Sm3AuO6 (space group P-1) | ML-HSE | ε(0): 15.4
Na2MnF4 (space group P4_122, No. 91) | ML-r2SCAN+U, with HSE06's ε∞ | ε(0): 5.89
Al21CuSiAu2S35 (space group P2_1, No. 4) | ML-r2SCAN and r2SCAN+rVV10 | ε(0): 8.3
FeGa3O6 (space group Ia-3) | ML-r2SCAN+U, with HSE06's ε∞ | ε(0): 15.3
Ba4FeRuO8 (space group Cmmm) | ML-r2SCAN+U and HSE06 | ε(0): 23.7
Sr4Ge4S3O9 (space group P3m1, No. 156) | ML-r²SCAN | ε(0): 10.0
CaMn2P2 (space group I4/mmm, No. 139) | ML-HSEsol | ε(0): 25.6
ordered SrTe0.2Se0.8 (space group I4/m, No. 87) | ML-r2SCAN and r2SCAN+rVV10 | ε(0): 10.5
ScCrMoO6 (space group P-31c, No. 163) | ML-r2SCAN+U and HSE06 | ε(0): 32.2
CaBeGe2O6 (space group C2/c, No. 15) | ML-r²SCAN | ε(0): 8.9
SrCaGaFeSe3O2 (space group C2/m) | ML-r²SCAN | ε(0): 13.6
La2PdSiO6 (space group P212121) | ML-HSE | ε(0): 14.7